Estimates, from a fitted model

For each compound: ML-estimated hardness [GPa]; ML-estimated Debye temperature [kelvins]; ML-estimated volume per atom [Å³]
cubic ScB0.8Rh3N0.2 (Pm-3m, #221): 9.3 397 13.44
Y6Rh7Ru16: 5.00 316 16.26
BW3: 20.7 426 12.93
Er2GaB2: 7.3 395 16.06
Co0.96Fe0.015Ni0.029Sb0.2Bi0.8S0.996: 5.7 283 18.30
BrCs0.03Li0.97: 0.255 244 21.8
NdB2: 11.6 557 13.11
Zr2.75Ni2Sn0.25: 8.7 301 17.51
BaCu2SiS4: 3.90 317 20.9
Ta3Si2: 15.7 408 15.58
HfSb2O7: 10.5 496 11.98
hexagonal Ta2SnC (P63/mmc, #194): 4.34 299 15.33
MgNi: 2.05 396 14.40
Hf0.95V0.05C: 28.8 549 12.64
Hf1.32Ni2Sn1.68: 7.0 315 16.84
Bi1.37Si0.495B0.055Ir: 4.04 170 22.3